triclinic FrHPO₃Cl (P1̄, No. 2) by ML-r²SCAN => effective hole mass 8.6 m_0
SrLi2GeCO6 (P63/mcm) by ML-r²SCAN => effective hole mass 3.18 m_0
Rb8BrClO3 (Pm) by ML-r2SCAN+rVV10 => effective hole mass 7.3 m_0
rhombohedral Mg₄Te₃Se (R3m, No. 160) by ML-r2SCAN+rVV10, without spin-orbit coupling, averaged at 300 K, over all directions => average hole effective mass 1.01 m_0